Estimates from a network trained on simulations for possibly hypothetical materials (not first-principles results):

We ran ML-r2SCAN on Li8Zr7N12 in C2/m and found that its formation energy is -1.5 eV atom⁻¹.
When Ba2AuGaTe5 in Cmc21 is calculated with ML-r2SCAN+rVV10, the formation energy is -1.0 eV atom⁻¹.